Estimates for ideal, clean interfaces

Q: What does ML-r²SCAN+rVV10 give for the Ti (0001) (P6_3/mmc)/Sr (0001) (P6_3/mmc) interface?
A: The work of separation is 1.9 J/m².

Task: estimate the ML-r²SCAN+rVV10 result for the PrHg (100) (Pm-3m)/GaSe (0001) (P-6m2) interface (remark: this method failed a lab check: work of separation).
Answer: work of separation 1.5 J/m²